Please note that all values here are machine-learned estimates of the indicated method's results, not actual calculations or measurements. Some random noise has been added.

The predicted relaxed work of separation (cost per unit area of detaching the film, with the impurity on the more favourable face) for an interface holding hydrogen at an areal density of 11.0 nm^-2 between Re(0001) and Ta-terminated Ta2B(001) (remark: not checked against measurements), using ML-DFT-r2SCAN, is about 3.5 J m-2.
Applied to the interface between Cu(111) and NiGe(111) containing 11.0 atoms/nm² of nitrogen (remark: not checked against measurements), ML-DFT-r2SCAN gives the interfacial work of separation (both surfaces relaxed, impurity retained by the one that binds it more strongly) as 0.8 J m-2.
What does ML-r2SCAN+rVV10 give for the work of separation after relaxation of YOF(0001) covered first with oxygen at an areal density of 6.0 nm^-2 and then with Au(111) (remark: this method failed a lab check: a work of adhesion's change between two substrates)? 0.7 J m-2.
The value we adopt for the ML-DFT-r2SCAN interfacial work of separation of the Sn(100)-on-TiSi(001) interface carrying 9.9 atoms/nm² of manganese (remark: not checked against measurements) is 2.8 J m-2.
